Neural-network predictions

| Crystal | Method | Remark | n-type SBH [eV] |
|---|---|---|---|
| B(01-12) contacted by Pm(0001) | ML-r2SCAN+rVV10 with HSE06 band edges | this method failed a lab check; 4f levels left out | 1.21 |
| MgO(100) contacted by CoSi2(111) | ML-r2SCAN+rVV10 with HSE06 band edges | this method failed a lab check | 3.30 |
| Cs2ZrCl6(110) contacted by TiN(100) | ML-r2SCAN+rVV10 with HSE06 band edges | this method failed a lab check | 0.41 |
| BaO(100) contacted by WN(0001) | ML-r2SCAN+rVV10 with HSE06 band edges | this method failed a lab check | 0.62 |
| Bi2Se3O10(110) contacted by NiGe(001), fit 2 | ML-r2SCAN+rVV10 with HSE06 band edges | this method failed a lab check | 1.26 |
| Sr3V2O8(0001) contacted by Bi(0001) | ML-r2SCAN+rVV10 with HSE06 band edges | this method failed a lab check | 3.17 |
| SrBi2O4(100) contacted by DyH2(111) | ML-r2SCAN+rVV10 with HSE06 band edges | this method failed a lab check; 4f levels left out | 0.19 |
| Fm-3m Cu(111) on I-42d AgGaTe2(101) | ML-r2SCAN+rVV10 with HSE06 band edges | this method failed a lab check | 0.48 |
| ZnO(10-10) contacted by MgAg(100) | ML-r2SCAN+rVV10 with HSE06 band edges | this method failed a lab check | -0.12 |
| CuInO2(01-12) contacted by IrO2(110) | ML-r2SCAN+rVV10 with HSE06 band edges | this method failed a lab check | 0.83 |
| InAs(111)A contacted by W5Si3(110) | ML-r2SCAN+rVV10 with HSE06 band edges | this method failed a lab check | -0.15 |
| K2Se3(110) contacted by hexagonal NbN(10-10) | ML-r2SCAN+rVV10 with HSE06 band edges | this method failed a lab check | 0.98 |
| P6/mmm YCu5(0001) on P-1 Te3SeO8(001) | ML-r2SCAN+rVV10 with HSE06 band edges | this method failed a lab check | 1.13 |
| Sr2SnS4(100) contacted by RhTe(10-11) | ML-r2SCAN+rVV10 with HSE06 band edges | this method failed a lab check | 1.39 |
| cubic ZnS(111)A contacted by FeCo(110), fit 3 | ML-r2SCAN+rVV10 with HSE06 band edges | this method failed a lab check | 1.66 |
| SrCuAs(11-20) contacted by YNi2(110) | ML-r2SCAN+rVV10 with HSE06 band edges | this method failed a lab check | 0.47 |
| TiO2(110) (P4_2/mnm) contacted by ThNi2(10-11) | ML-r2SCAN+rVV10 with HSE06 band edges | this method failed a lab check | 0.35 |
| Pnma PtSi(100) on Pnma Sb2Se3(100) | ML-r2SCAN+rVV10 with HSE06 band edges | this method failed a lab check | 0.57 |
| Fm-3m VH2(111) on Immm Sr2PdO3(001) | ML-r2SCAN+rVV10 with HSE06 band edges | this method failed a lab check | 0.77 |
| BeAl2O4(100) contacted by Pt3Ge2(001) | ML-r2SCAN+rVV10 with HSE06 band edges | this method failed a lab check | 5.15 |
| cubic CdS(110) contacted by TiAlN2(001) [rock salt (100)] | ML-r2SCAN+rVV10 with HSE06 band edges | this method failed a lab check | 0.01 |
| OsP2(101) contacted by NbO(100) | ML-r2SCAN+rVV10 with HSE06 band edges | this method failed a lab check | 0.73 |
| Fd-3m ZrMo2(110) on P4/nmm LaCuOS(102) | ML-r2SCAN+rVV10 with HSE06 band edges | this method failed a lab check | 1.23 |
| Fm-3m Pt(111) on P3221 SiO2(10-10) | ML-r2SCAN+rVV10 with HSE06 band edges | this method failed a lab check | 4.45 |
| CaMg2Sb2(0001) contacted by Mo(110) | ML-r2SCAN+rVV10 with HSE06 band edges | this method failed a lab check | 0.27 |
| BaTi2O5(001) contacted by Mg(0001) | ML-r2SCAN+rVV10 with HSE06 band edges | this method failed a lab check | 0.44 |
| Sr3P4(010) contacted by YSe(100) | ML-r2SCAN+rVV10 with HSE06 band edges | this method failed a lab check | 0.28 |
| rhombohedral GeTe(11-20) contacted by Y2BiO2(103) | ML-r2SCAN+rVV10 with HSE06 band edges | this method failed a lab check | 0.59 |
| Fm-3m HoTe(100) on R-3m GaGeTe(0001) | ML-r2SCAN+rVV10 with HSE06 band edges | this method failed a lab check; 4f levels left out | 0.13 |
| Ca3WO6(10-1) contacted by SmRh(110) | ML-r2SCAN+rVV10 with HSE06 band edges | this method failed a lab check; 4f levels left out | 0.46 |
| SiSe2(010) contacted by Co2MnAl(110) | ML-r2SCAN+rVV10 with HSE06 band edges | this method failed a lab check | 1.08 |
| Pm-3n Nb3Pt(111) on Pmc21 AlInN2(100) [wurtzite (11-20)] | ML-r2SCAN+rVV10 with HSE06 band edges | this method failed a lab check | 0.42 |